Surrogate-model predictions

iron(110) deposited on manganese(II) fluoride (101)
functional: estimated r2SCAN+rVV10
remark: this method failed a lab check: work of separation
work of separation: 1.16 J m-2

C2/m Pt3Si(11-1) on I41/amd Mo2N(101)
functional: estimated r2SCAN+rVV10
work of separation: 4.92 J m-2

Zr5Si3(10-10) deposited on tetragonal barium titanate (110)
functional: estimated r2SCAN+rVV10
remark: this method failed a lab check: work of separation
work of separation: 2.47 J m-2

Fm-3m PbS(100) on Fm-3m HfO2(111)
functional: estimated r2SCAN+rVV10
work of separation: 0.54 J m-2

strontium orthovanadate (0001) deposited on cadmium oxide (100)
functional: estimated r2SCAN+rVV10
work of separation: 0.67 J m-2

Ru2B3(10-10) deposited on phosphorus(010)
functional: estimated r2SCAN+rVV10
remark: this method failed a lab check: work of separation
work of separation: 1.53 J m-2

titanium monosilicide (110) deposited on YAg(100)
functional: estimated r2SCAN+rVV10
work of separation: 2.87 J m-2

P4/mmm MnIr(101) on P63mc PbI2(0001)
functional: estimated r2SCAN+rVV10
remark: this method failed a lab check: work of separation
work of separation: 0.56 J m-2

cobalt aluminide (110) deposited on titanium nitride (110) (rock salt type)
functional: estimated r2SCAN+rVV10
remark: this method has passed no lab check, and failed one on pairs that react
work of separation: 3.09 J m-2

magnesium(10-10) deposited on lanthanum dihydride (111)
functional: estimated r2SCAN+rVV10
work of separation: 1.09 J m-2

LaPt2(110) deposited on RbSmSe2(10-14)
functional: estimated r2SCAN+rVV10
remark: this method failed a lab check: work of separation
work of separation: 1.11 J m-2

P2/c YTaO4(001) on P21/m HfSe3(001)
functional: estimated r2SCAN+rVV10
work of separation: 0.29 J m-2